Learned estimates of DFT results for known or invented materials

We ran ML-r²SCAN+U on monoclinic AgMnV2O7 [C2, #5] and found that its estimated bandgap energy is 0.6 eV.
When the (001) surface of NiPt6Au [P4/mmm] is calculated with ML-RPBE, the E_ads(N) from RPBE is 1.3 eV.
We ran ML-r²SCAN+rVV10 on the (101) tetragonal ordered ZnSe0.5S0.5 surface [I-42d, #122] (from the bulk band edges) and found that its ionization energy is 6.3 eV.
We ran ML-RPBE on the (001) tetragonal Mg2Ti3Sc17As6 surface [P4/mmm, #123] and found that its E_ads(H) from RPBE is -0.7 eV.
When monolayer PtS2 on WSi2(110) is calculated with ML-r²SCAN+rVV10, the rigid work of separation is 1.4 J m-2.
When F-43m ScNiBi(110) on Pna21 MgGeN2(010) is calculated with ML-r²SCAN+rVV10 (remark: this method failed a lab check), the ideal work of separation is 1.7 J m-2.
We ran ML-DFT-r2SCAN on a-La0.58Ti0.42O1.14N0.38 (remark: a learned potential made the glass) and found that its static dielectric constant is 26.
When LaScO3 (010) with a Mg (0001) overlayer is calculated with ML-r²SCAN+rVV10 with HSE06 band edges, the n-type Schottky barrier height is 1.9 eV.
We ran ML-DFT-r2SCAN on tetragonal PtAlTaO6 [P4_2nm, #102] and found that its ion-clamped dielectric constant is 5.7.
We ran ML-r²SCAN+rVV10 on the P6_3/mmc MoS2 (0001)/I4_1/a CaMoO4 (101) interface, coincidence cell 2 (remark: this method failed a lab check) and found that its ideal work of separation is 0.3 J m-2.
When a-In44Se31As25 is calculated with ML-DFT-r2SCAN (remark: a learned potential made the glass), the static dielectric constant is 22.
We ran ML-DFT-r2SCAN on monoclinic CoGeOSe [P2_1/c, #14] and found that its electron effective mass is 3 m₀.
When Y3Au2S [P-3m1] is calculated with ML-DFT-r2SCAN, the incompressibility is 87 GPa.
When Ga on Si's site in Be2AlGeSiN5 [Cc] is calculated with an ML model of the study of a defect (r²SCAN, against HSE06's band edges, with one trapped carrier's self-interaction removed) (remark: further charges may be stable), the defect formation energy (DFE) with EF at the center of the band gap, under defect-favoring growth conditions is 0.2 eV.
When rhombohedral Mg4In3Pd [R-3m, #166] is calculated with ML-DFT-r2SCAN, the incompressibility is 55 GPa.
We ran ML-r²SCAN+rVV10 on two-layer CrSiTe3 (remark: this method failed a lab check) and found that its W_sep is 0.27 J m-2.
When two-layer TiOCl is calculated with ML-r²SCAN+rVV10 (remark: this method failed a lab check), the W_sep is 0.22 J m-2.
We ran ML-DFT-r2SCAN on tetragonal K9FeHg3Pd25 [I-42m, #121] and found that its incompressibility is 69 GPa.
We ran ML-HSE06 + spin-orbit coupling on Si0.78125Ge0.21875/Si0.90625Sn0.09375 on Si0.6875Ge0.3125(001) (remark: this method failed a lab check) and found that its VBM of the first layer relative to the second layer is -0.1 eV.
When a neutral Se vacancy in Sb32Se36S3O9 [Pmmn] (Se-rich) is calculated with ML-r²SCAN+rVV10, the formation energy E_f is 1.2 eV.
We ran ML-r²SCAN+rVV10 with HSE06 band edges on P-62m CaAgP(10-10) on F-43m GaN(110) and found that its VBM of the film relative to the substrate is 2.3 eV.
We ran ML-DFT-r2SCAN on tetragonal La4Si2O7Te3 [I4_1/amd, #141] and found that its heat of formation is -3.0 eV per atom.
When the Fe3Si/InGaAs2 (001) contact is calculated with ML-r²SCAN with HSE06 band edges (remark: this method failed a lab check), the n-type Schottky barrier height is -0.1 eV.
We ran ML-r²SCAN with HSE06's shift on a-Te45Se31W24 (remark: a learned potential made the glass; this method failed a lab check) and found that its estimated Tauc band gap is 1.2 eV.